Neither calculated nor measured, every value below is a machine-learned model's estimate of what the named method would find. Some random noise has been added.

Using ML-HSE06, we find that the binding energy Eb for neutral defects (energy released on pairing) for the Ni_Ge–Ta_Si center in zinc-blende Si0.5Ge0.5 (an ordered alloy) is 2.1 eV.
The binding energy (neutral defects, > 0 is attractive) that ML-HSE06 assigns to a complex of a Ba dopant on a Si site and a Re dopant on a Si site in zinc-blende Si0.5Ge0.5 (an ordered alloy) is 0.6 eV.
The binding energy of the added interstitial obtained with ML-HSE06 for an interstitial Al atom added to the B3V cluster in Ge (remark: all defects neutral) is 5.62 eV.
For a system consisting of a single Cl interstitial attached to the dopant-decorated vacancy Te2V in diamond cubic Si (Fd-3m), the ML-HSE06 attachment energy (one extra neutral interstitial joining a neutral cluster, positive if bound) is 3.3 eV.
System: the Fe-Y pair (Fe(i)–Y(Si)) in zinc-blende SiGe (F-43m, an ordered alloy); functional: ML-HSE06; E_bind (positive = bound) for neutral defects: about 1.6 eV.
